{"formula": "Pt(111) bonded to diamond-structured C(111)", "xc": "ML-r²SCAN+rVV10 with HSE06 band edges", "electron barrier [eV]": 3.9}
{"formula": "Mo(110) on WO3(001) (monoclinic tungsten trioxide structure)", "xc": "ML-r²SCAN+rVV10 with HSE06 band edges", "electron barrier [eV]": 0.1}
{"formula": "Al3Sc(111) on LiF(001) (rock salt structure)", "xc": "ML-r²SCAN+rVV10 with HSE06 band edges", "electron barrier [eV]": 5.3}
{"formula": "Sr(111) on CaF2(110) (fluorite structure)", "xc": "ML-r²SCAN+rVV10 with HSE06 band edges", "electron barrier [eV]": 1.8}
{"formula": "Rh(001) on SnO(001) (litharge structure)", "xc": "ML-r²SCAN+rVV10 with HSE06 band edges", "electron barrier [eV]": 0.1}
{"formula": "Ni(111) on YAlO3(010) (orthorhombic perovskite structure)", "xc": "ML-r²SCAN+rVV10 with HSE06 band edges", "electron barrier [eV]": 4.1}
{"formula": "Co(0001) bonded to Ta2O5(100)", "xc": "ML-r²SCAN+rVV10 with HSE06 band edges", "electron barrier [eV]": 1.0}
{"formula": "Sn(100) bonded to polar orthorhombic hafnia-structured ZrO2(210)", "xc": "ML-r²SCAN+rVV10 with HSE06 band edges", "electron barrier [eV]": 1.8}